Machine-learning estimates, not calculations

compound  functional  remark  work of separation [J m-2]
Au(111)/rock salt-type CaO(001) interface  ML-predicted r2SCAN+rVV10  this method failed a lab check: a work of adhesion's change between two substrates  0.83
tetragonal Nb5Te4(110)/A15 W(100) interface  ML-predicted r2SCAN+rVV10  -  2.47
tetragonal TaP(103)/orthorhombic NiSi(011) interface  ML-predicted r2SCAN+rVV10  -  2.27
tetragonal NbAs(001)/orthorhombic Rh2O3(001) interface  ML-predicted r2SCAN+rVV10  this method failed a lab check: work of separation  4.27
rhombohedral PtTe(0001)/hexagonal ZnS(0001)A interface  ML-predicted r2SCAN+rVV10  this method failed a lab check: work of separation  0.26
α-V3S(110)/orthorhombic Ta5B6(010) interface  ML-predicted r2SCAN+rVV10  -  4.76
B2 TbZn(111)/face-centered cubic Au(100) interface  ML-predicted r2SCAN+rVV10  -  3.19
cubic ScPt(110)/cubic ZnGa2O4(110) interface  ML-predicted r2SCAN+rVV10  this method failed a lab check: work of separation  3
trigonal PtSe2(0001)/orthorhombic WP2(021) interface  ML-predicted r2SCAN+rVV10  -  0.36
P4/mcc NbTe4(100) on P212121 Ag2SiO3(001)  ML-predicted r2SCAN+rVV10  this method failed a lab check: work of separation  0.99
cubic ZrIr3(100)/tetragonal CoPt(101) interface  ML-predicted r2SCAN+rVV10  -  4.51
Pd(111)/ilmenite-type MgTiO3(0001) interface  ML-predicted r2SCAN+rVV10  this method failed a lab check: a work of adhesion's change between two substrates  0.99
hexagonal Sm(0001)/trigonal La2O3(0001) interface  ML-predicted r2SCAN+rVV10  this method failed a lab check: work of separation  1.24
B1 LiF(100)/tetragonal AgIn5Se8(001) interface  ML-predicted r2SCAN+rVV10  -  0.25
HfO2(010) [Pbca]/orthorhombic ZnSiN2(010) interface  ML-predicted r2SCAN+rVV10  -  4.05
tetragonal TaP(001)/cubic LaSn3(100) interface  ML-predicted r2SCAN+rVV10  -  3.49